Task: estimate the ML-r2SCAN+rVV10 result for amorphous Al71Hf18Si11 oxynitride with 44% N (remark: a learned potential made the glass).
Answer: formation energy relative to the pure elements -2.39 eV per atom

Task: estimate the ML-r²SCAN result for PtFeP glass (atomic ratio Pt:Fe:P = 84:6:10) (remark: a learned potential made the glass).
Answer: formation energy relative to the pure elements -0.20 eV per atom

Task: estimate the ML-r²SCAN result for CoTaFeHf glass (atomic ratio Co:Ta:Fe:Hf = 58:16:13:13) (remark: a learned potential made the glass).
Answer: formation energy relative to the pure elements -0.02 eV per atom

Task: estimate the ML-r2SCAN+rVV10 result for amorphous Hf22.3Si11O66.7 (remark: a learned potential made the glass).
Answer: formation energy relative to the pure elements -3.45 eV per atom

Q: What does ML-r2SCAN+rVV10 give for amorphous Zr12.6Ti11.9Bi10.5O64.9 (remark: a learned potential made the glass)?
A: The formation energy relative to the pure elements is -2.93 eV per atom.

Task: estimate the ML-r2SCAN+rVV10 result for amorphous Si62B27Ge11 oxide (remark: a learned potential made the glass).
Answer: formation energy relative to the pure elements -2.72 eV per atom

Q: What does ML-r2SCAN+rVV10 give for amorphous Hf79Al11Ge10 oxide (remark: a learned potential made the glass)?
A: The formation energy relative to the pure elements is -3.48 eV per atom.

Q: What does ML-r2SCAN+rVV10 give for amorphous In28Ge7.1Sr4.3O60.6 (remark: a learned potential made the glass)?
A: The formation energy relative to the pure elements is -1.91 eV per atom.

Task: estimate the ML-r2SCAN+rVV10 result for amorphous Cu86Ba14 oxynitride with 14% N (remark: a learned potential made the glass).
Answer: formation energy relative to the pure elements -1.12 eV per atom

Task: estimate the ML-r2SCAN+rVV10 result for amorphous Ti–La–O–N (24.7 at.% Ti, 13.3 at.% La, 47.1 at.% O and 14.9 at.% N) (remark: a learned potential made the glass).
Answer: formation energy relative to the pure elements -3.07 eV per atom

Task: estimate the ML-r2SCAN+rVV10 result for amorphous SiSbTeSe (atomic ratio Si:Sb:Te:Se = 16:6:62:16) (remark: a learned potential made the glass).
Answer: formation energy relative to the pure elements -0.04 eV per atom

Q: What does ML-r2SCAN+rVV10 give for amorphous Hf17Ti12Si4.3O66.7 (remark: a learned potential made the glass)?
A: The formation energy relative to the pure elements is -3.47 eV per atom.